The ML-estimated E_g of CuYO2Br is usually quoted as 2.5 electron volts.
Regarding Cu2ZnSn0.53Ge0.47Se4, its ML-estimated band gap E_g is 1.10 eV.